crystal	symmetry	case	theory	remark	result
Ti3C2Cl2/phosphorene monolayer contact	-	-	ML-r²SCAN+rVV10 with HSE06 band edges	this method failed a lab check	φBn 0.72 eV
I-42d CuAlS2(110) on F-43m GaN(110)	-	-	ML-r²SCAN+rVV10 with HSE06 band edges	-	valence band discontinuity ΔEv (positive if higher in the film) 0.97 eV
Al2VO(GaO3)2	R32	-	ML-r²SCAN+U and HSE06	-	static dielectric constant 6.30
pseudobrookite Fe2TiO5	-	Dy on Fe's site, in the growth that favours it most	ML-r²SCAN with HSE06 band edges	further charges may be stable	defect formation energy E^f for a mid-gap Fermi level 1.57 eV
baghdadite (Ca3ZrSi2O9)	-	Nb_Zr center	ML-hybrid DFT (HSE06)	further charges may be stable	charge-state transition level (+/0) referenced to the VBM 3.86 eV
amorphous Zr58Nb15Ti27	-	-	ML-DFT (r2SCAN)	a learned potential made the glass	volumetric mass density 6.34 g/cm^3
PtTe/InSe monolayer contact	-	-	ML-r²SCAN+rVV10	-	ideal work of separation (unrelaxed) 0.31 J m⁻²
TaAl12	P63/m	-	ML-DFT (r2SCAN)	-	predicted band gap 0.00 eV
strontium sulfate	Pnma	Mg_O center, Δμ at the growth limit of lowest defect ΔHf	ML-r²SCAN with HSE06 band edges	further charges may be stable	defect formation energy E^f for a mid-gap Fermi level 4.07 eV
Tl (10-10) contact on LiNbO2 (0001)	-	-	ML-r²SCAN+rVV10 with HSE06 band edges	this method failed a lab check	φBn 2.09 eV
non-crystalline Te77Se11Ge7As5	-	-	ML-hybrid DFT (HSE06)	a learned potential made the glass	predicted Eg excluding tail states 1.27 eV
vanadium tungsten carbide (VW2C3)	P63/mmc	-	ML-r²SCAN, from the Fermi surface	-	mean plasma energy ħω_p 3.80 eV
Ca2In/AlN (000-1)	-	-	ML-r²SCAN with HSE06 band edges	this method failed a lab check	φBn 2.44 eV
Sb2TeSe2 (0001) covered by SiC (110) [F-43m]	-	-	ML-r²SCAN+rVV10	this method failed a lab check	work of separation W_sep 0.60 J m⁻²
MgNbIrCu intermetallic	F-43m	-	ML-DFT (r2SCAN)	-	predicted band gap 0.00 eV
nickel platinum oxide (NiPtO2)	Pmna	-	ML-DFT (r2SCAN)	-	effective hole mass 0.93 m0
amorphous Si42S51Se7	-	-	ML-r²SCAN+rVV10	a learned potential made the glass	per-atom formation energy -0.46 eV atom⁻¹
Ge9Se16F4	P1	at 300 K	ML-r²SCAN+rVV10	-	isotopically pure lattice thermal conductivity 0.94 W/(m K)
LiYVWO6(001) slab	P42/n	from the bulk band edges	ML-r²SCAN+U	-	ionization potential (IP) 3.46 eV
AlGe2N3	Cc	-	ML-DFT (r2SCAN)	-	ΔHf -0.49 eV atom⁻¹
Cs3YF6	P21/c	F vacancy	ML-r²SCAN with HSE06 band edges	further charges may be stable	charge-state transition level (+/0) referenced to the VBM 6.72 eV
Mo2N/α-Ga2O3 (11-20)	-	-	ML-DFT (r2SCAN)	-	interface energy 0.21 J m⁻²
Cs2(SH)I	P21/m	-	ML-r²SCAN+rVV10	-	electron effective mass 0.43 m0
Ba2Y2Ni3SnSe10	P-1	-	ML-hybrid DFT (HSE06)	-	high-frequency dielectric constant 7.53